Machine-learning estimates, not calculations

At the surrogate r2SCAN level, Hf atom at an interstitial site with charge 0 in BAs [F-43m] (zinc-blende) shows a kinetic barrier to long-range diffusion of 2.63 eV.
At the ML-predicted r2SCAN level, N migration by the vacancy mechanism in ZnS [F-43m] (zinc-blende, on S's site, paired with a vacancy of S, charge +1) shows a diffusion barrier of 2.05 eV.